compound & method & remark & n-type Schottky barrier [eV] \\
\hline
NbIr$_3$ in contact with 6H-SiC(0001) & ML-r²SCAN with HSE06 band edges & this method failed a lab check & 1.68 \\
CuSe$_2$ in contact with ZnTe(001) & ML-r²SCAN with HSE06 band edges & this method failed a lab check & 1.68 \\
VSi$_2$ in contact with 3C-SiC(110) & ML-r²SCAN with HSE06 band edges & this method failed a lab check & 0.51 \\
Ti2Cu3 on Si(001) & ML-r²SCAN with HSE06 band edges & this method failed a lab check & 0.34 \\
Mg$_2$Cu in contact with ZnS(110) & ML-r²SCAN with HSE06 band edges & this method failed a lab check & 1.15 \\
VIr in contact with H-terminated diamond(100) & ML-r²SCAN with HSE06 band edges & this method failed a lab check & 4.60 \\
ScNi on 6H-SiC(0001) & ML-r²SCAN with HSE06 band edges & this method failed a lab check & 0.86 \\
RhPb$_2$ in contact with SiGe(110) & ML-r²SCAN with HSE06 band edges & this method failed a lab check & 0.76 \\
La$_3$In in contact with InP(100) & ML-r²SCAN with HSE06 band edges & this method failed a lab check & -0.05 \\
PdH in contact with AlGaN$_2$(10$\bar{1}$0) & ML-r²SCAN with HSE06 band edges & this method failed a lab check & 1.99 \\
ZrNi$_3$ in contact with ZnSe(001) & ML-r²SCAN with HSE06 band edges & this method failed a lab check & 0.95 \\
PtSn in contact with Si(111), with Bi segregation & ML-r²SCAN with HSE06 band edges & this method failed a lab check & 0.58 \\
Au$_2$Ga in contact with AlGaN$_2$(000$\bar{1}$) & ML-r²SCAN with HSE06 band edges & this method failed a lab check & 2.25 \\
CoGa in contact with SiGe(100) & ML-r²SCAN with HSE06 band edges & this method failed a lab check & 0.68 \\
VRh$_3$ in contact with c-BN(110) & ML-r²SCAN with HSE06 band edges & this method failed a lab check & 3.12 \\
MnSi on β-Ga2O3(-201) & ML-r²SCAN with HSE06 band edges & this method failed a lab check & -0.06 \\
CuTe on c-BN(110) & ML-r²SCAN with HSE06 band edges & this method failed a lab check & 2.74 \\
Ni$_2$Ga$_3$ in contact with F-terminated diamond(111) & ML-r²SCAN with HSE06 band edges & this method failed a lab check & 0.76 \\
Er$_5$Si$_3$ in contact with Si(110), with Bi segregation & ML-r²SCAN with HSE06 band edges & this method failed a lab check; 4f levels left out & 0.34 \\
HfH$_2$ in contact with CdS(0001) & ML-r²SCAN with HSE06 band edges & this method failed a lab check & -0.18 \\
Ta$_3$B$_4$ in contact with AlN(0001) & ML-r²SCAN with HSE06 band edges & this method failed a lab check & 2.83 \\
RhSn$_2$ in contact with c-BN(110) & ML-r²SCAN with HSE06 band edges & this method failed a lab check & 2.36 \\
Zr2Pd on CdSe(0001) & ML-r²SCAN with HSE06 band edges & this method failed a lab check & -0.53 \\
Ca$_2$In in contact with SiGe(100) & ML-r²SCAN with HSE06 band edges & this method failed a lab check & 0.37 \\
PtIn$_2$ in contact with ZnS(001) & ML-r²SCAN with HSE06 band edges & this method failed a lab check & 1.59 \\
W$_5$Si$_3$ in contact with Si(111) & ML-r²SCAN with HSE06 band edges & this method failed a lab check & 0.53 \\
Ni5Ga3 on BP(001) & ML-r²SCAN with HSE06 band edges & this method failed a lab check & 1.33 \\
ScB$_2$ in contact with InAlAs$_2$(110) & ML-r²SCAN with HSE06 band edges & this method failed a lab check & 0.49 \\
Pt$_2$Sn$_3$ in contact with ZnSe(001) & ML-r²SCAN with HSE06 band edges & this method failed a lab check & 1.14 \\
LaS in contact with InGaP$_2$(001) & ML-r²SCAN with HSE06 band edges & this method failed a lab check & 0.87 \\
NbH$_2$ in contact with In$_2$AsP(110) & ML-r²SCAN with HSE06 band edges & this method failed a lab check & -0.17 \\
PtTe2 on H-terminated diamond(110) & ML-r²SCAN with HSE06 band edges & this method failed a lab check & 4.85 \\